Estimated by a model fitted to DFT

At the ML-predicted r²SCAN+rVV10 level, a film of Pd₃Sn (100) on KBr (100) (remark: this method failed a lab check: work of separation) shows a W_sep of 0.68 J m-2. According to ML-predicted r²SCAN+rVV10, a film of TiRe (100) on Ir₃Si (101) has a W_sep of 5.39 J m-2. At the ML-predicted r²SCAN+rVV10 level, a film of Nb₃B₄ (101) on Zr (101̄0) shows a W_sep of 5.29 J m-2. At the ML-predicted r²SCAN+rVV10 level, a film of Ag (100) on tetragonal BaTiO₃ (110) (remark: this method failed a lab check: work of separation) shows a W_sep of 0.79 J m-2. According to ML-predicted r²SCAN+rVV10, a film of NiMnSb (111) on K₃P (101̄0) (remark: this method failed a lab check: work of separation) has a W_sep of 0.87 J m-2. At the ML-predicted r²SCAN+rVV10 level, a film of VTc (110) on TlBiS₂ (011̄2) (remark: this method failed a lab check: work of separation) shows a W_sep of 2.29 J m-2. According to ML-predicted r²SCAN+rVV10, Fm-3m InTe(100) on P4/nmm Ba2OTe(001) (remark: this method failed a lab check: work of separation) has a W_sep of 0.44 J m-2. According to ML-predicted r²SCAN+rVV10, Cmcm Pd3Te2(010) on Pnma FeB(210) has a W_sep of 2.18 J m-2. At the ML-predicted r²SCAN+rVV10 level, a film of LaRu₂ (111) on MgSe₂ (100) (remark: this method failed a lab check: work of separation) shows a W_sep of 2.8 J m-2. At the ML-predicted r²SCAN+rVV10 level, I4/mmm SrGa4(101) on R-3 ZnSnF6(01-12) (remark: this method failed a lab check: work of separation) shows a W_sep of 1.42 J m-2. According to ML-predicted r²SCAN+rVV10, a film of SrUO₄ (011̄2) on Ta₃N₅ (001) has a W_sep of 1.54 J m-2. At the ML-predicted r²SCAN+rVV10 level, a film of Ti₃B₄ (001) on SrPd₅ (112̄1) shows a W_sep of 3.99 J m-2. According to ML-predicted r²SCAN+rVV10, a film of Ta₂GaC (0001) on YSi (001) has a W_sep of 3.17 J m-2. At the ML-predicted r²SCAN+rVV10 level, a film of AgLaOS (001) on Al₄C₃ (0001) shows a W_sep of 1.34 J m-2. According to ML-predicted r²SCAN+rVV10, Fm-3m Pd(110) on Fd-3m Si(110) (remark: this method failed a lab check: work of separation) has a W_sep of 4.8 J m-2. According to ML-predicted r²SCAN+rVV10, Cmmm CdUO4(010) on R-3m MgAl2Se4(0001) has a W_sep of 0.26 J m-2. According to ML-predicted r²SCAN+rVV10, a film of La₃TaO₇ (110) on AlAs (111)B has a W_sep of 2.17 J m-2. According to ML-predicted r²SCAN+rVV10, a film of Gd₂BiO₂ (001) on PtSn₂ (110) has a W_sep of 1.97 J m-2. According to ML-predicted r²SCAN+rVV10, a film of Ru (101̄1) on CoGe₂ (201) has a W_sep of 4 J m-2. At the ML-predicted r²SCAN+rVV10 level, Pm-3m HfRu(110) on F-43m SiC(110) (remark: this method failed a lab check: work of separation) shows a W_sep of 4.81 J m-2. At the ML-predicted r²SCAN+rVV10 level, a film of Pd₇Se₄ (010) on Ta₂Te₃ (201̄) shows a W_sep of 0.92 J m-2. According to ML-predicted r²SCAN+rVV10, a film of HfPdSn (110) on Sb₂S₃ (100) has a W_sep of 1.72 J m-2. According to ML-predicted r²SCAN+rVV10, the Ca (001)/B-terminated YB₂ (0001) (aluminium diboride type) interface (remark: this method has passed no lab check, and failed one on pairs that react) has a W_sep of 3.66 J m-2. At the ML-predicted r²SCAN+rVV10 level, a film of SnTe (111) on TlSe (100) shows a W_sep of 0.34 J m-2.